Estimates, from a fitted model

Columns: ML-estimated band gap [eV]; ML-estimated bulk modulus [gigapascals]; ML-estimated linear thermal expansivity [ppm/°C]; ML-estimated thermal conductivity [W/(m K)]
CaSnGa2Se6 2.05 35 11.0 0.83
Zn0.9Co0.1Cl2 4.50 22 21.1 1.53
KNbRb2S4 3.12 18 31.4 0.93
GaCuSe1.3S0.7 1.93 77 9.4 3.42
CoBi2MoO7 2.21 67 10.4 1.39
Sr0.85Pb0.15O 3.65 90 13.9 1.79
CuNiC4As4 1.72 31 15.2 7.2
Cs4CoBr6 3.51 13 33.6 0.54